A fitted model's guesses

Q: What does ML-r2SCAN+rVV10 with HSE06 band edges give for the Pb(111)/LaOCl(001) (matlockite type) interface?
A: The n-type SBH is 1.47 eV.

Q: What does ML-r2SCAN+rVV10 with HSE06 band edges give for the Rh(111)/PbF2(111) (fluorite type) interface?
A: The n-type SBH is 2.69 eV.

Task: estimate the ML-r2SCAN+rVV10 with HSE06 band edges result for the Be(0001)/MgTiO3(0001) (ilmenite type) interface.
Answer: n-type SBH 3.46 eV

Q: What does ML-r2SCAN+rVV10 with HSE06 band edges give for Cu3Au(111) on In2O3(110) (bixbyite structure)?
A: The n-type SBH is 0.09 eV.